To the reader: each result here is what a machine-learned model estimates the named functional would give, not a calculation or measurement. Some random noise has been added.

For the Cu interstitial at the boundary between SiGe (110) and a film of LaSn$_3$ (remark: an idealized interface), the ML-predicted DFT-r2SCAN segregation energy (final minus initial energy as the dopant leaves the semiconductor interior for the best interface site) is -1.33 eV.
For a system consisting of an interstitial H atom at the ScAs (rock salt)/Ge (100) interface (remark: an idealized interface), the ML-predicted DFT-r2SCAN dopant segregation energy (best interface site relative to the semiconductor interior, negative if the interface is preferred) is -1.3 eV.
With ML-predicted DFT-r2SCAN, the interface segregation energy (lowest-energy interface site minus semiconductor bulk site) for PtZn on SiGe (110) with the W_i defect at the interface (remark: an idealized interface) is -1.4 eV.
The predicted bulk-to-interface segregation energy for B on the Si sublattice placed at the Al$_2$Hf$_2$O$_7$-on-Si (100) interface (remark: an idealized interface; a learned potential made the glass), using ML-predicted DFT-r2SCAN, is -0.3 eV.
Result for the Pt_i defect at the junction of W (bcc) and Si (100) (remark: an idealized interface), ML-predicted DFT-r2SCAN level, interfacial dopant segregation energy: -2.1 eV.
Our ML-predicted DFT-r2SCAN estimate of the energy of segregation (dopant at the optimal interface site minus dopant in the semiconductor) for Se occupying one Si site where Ta meets SiGe (100) (remark: an idealized interface) is -2.1 eV.
Turning to one Mg atom in place of a host Si atom where IrGa (relaxed from COD 1523837) meets Si (111) (remark: an idealized interface), the ML-predicted DFT-r2SCAN solute segregation energy (energy with the dopant at its preferred interface site less that with it in the semiconductor) amounts to -3.64 eV.
The value we adopt for the ML-predicted DFT-r2SCAN bulk-to-interface segregation energy of Li at an interstitial site in the interfacial region of V$_3$Pt (relaxed from COD 1538794)/Si (111) (remark: an idealized interface) is -0.2 eV.
The value we adopt for the ML-predicted DFT-r2SCAN segregation energy (energy change on moving the dopant from inside the semiconductor to its most stable interface site) of an interstitial Hf atom at the Lu (hcp)/Si (100) interface (remark: an idealized interface) is -3.0 eV.
The value we adopt for the ML-predicted DFT-r2SCAN segregation energy (minimum dopant energy over interface sites minus its energy within the semiconductor) of interstitial H where Al$_2$Hf$_2$O$_7$ meets Si (100) (remark: an idealized interface; a learned potential made the glass) is about -0.5 eV.
ML-predicted DFT-r2SCAN predicts the minimum segregation energy (interface minus semiconductor interior, at the most favourable site) for substitutional Be on the Si site at the interface of Re (hcp) on Si (100) (remark: an idealized interface) to be about -1.8 eV.
Entry for an interface between YGa$_6$ (relaxed from COD 1523759) and Si (111) containing substitutional Sb on the Si site (remark: an idealized interface): ML-predicted DFT-r2SCAN segregation energy (energy change on moving the dopant from inside the semiconductor to its most stable interface site) = about -1.2 eV.
When the Mn interstitial located at the Ge (100)/PdSi boundary (remark: an idealized interface) is treated with ML-predicted DFT-r2SCAN, the interface segregation energy (referenced to the dopant inside the semiconductor, negative if the best interface site attracts it) is -1.9 eV.
Going by ML-predicted DFT-r2SCAN, the energy of segregation (dopant at the optimal interface site minus dopant in the semiconductor) for a single Ta interstitial at the plane of contact between NbC and Si (100) (remark: an idealized interface) should be -2.2 eV.
ML-predicted DFT-r2SCAN predicts the segregation energy (final minus initial energy as the dopant leaves the semiconductor interior for the best interface site) for interstitial vanadium at the buried interface of Mo$_3$Si-covered Si (110) (remark: an idealized interface) to be about -2.56 eV.
